Machine-learning estimates, not calculations

formula  functional  remark  work of separation [J/m²]
hexagonal VP(10-10) on rhombohedral Y6WO12(01-12)  ML-r2SCAN+rVV10  this method failed a lab check: work of separation  1.37
cubic LaPt2(110) on orthorhombic LaRh(001)  ML-r2SCAN+rVV10  -  2.57
hexagonal Ru(10-10) on cubic TiRu(110)  ML-r2SCAN+rVV10  -  5.34
P-3m1 BaMg2Sb2(0001) on P-3m1 HfS2(0001)  ML-r2SCAN+rVV10  -  0.44